Surrogate-model predictions

[ML-r2SCAN+rVV10] Ce(111) bonded to Pd2Si(11−21) (Fe2P type) (remark: this method has passed no lab check, and failed one on pairs that react): ideal work of separation (W_sep) = 2.91 J m-2